None of the values below was calculated or measured; each is a machine-learned estimate of what the named method would yield. Some random noise has been added.

The short answer is that the ML-DFT-HSE06 vacancy-dopant cluster binding energy (amount by which the neutral cluster lies below all its isolated neutral parts) for the BiCV cluster in Si-I is 2.8 eV.
System: the complex formed by the O vacancy and Fe at the N position (VO–FeN) in sinoite (N₂OSi₂); functional: ML-DFT-HSE06; binding energy (positive if they attract) (between neutral defects): about 2.6 eV.
Using ML-r2SCAN+rVV10, we find that the relaxed film-substrate work of separation for Sb (0001) bonded to LaGaO₃ (120) (orthorhombic perovskite structure) with N impurities at 4.1e14 cm⁻² in between (remark: this method failed a lab check: a work of adhesion's change between two substrates) is 0.2 J/m2.
For the separation energy per unit area (after relaxation, impurity kept on the side that minimizes the energy) of BaO-terminated BaTiO₃ (001) (cubic perovskite structure) covered first with 13.7 atoms/nm² of Mg and then with Ta (110) (remark: not checked against measurements), ML-DFT-r2SCAN yields 0.6 J/m2.
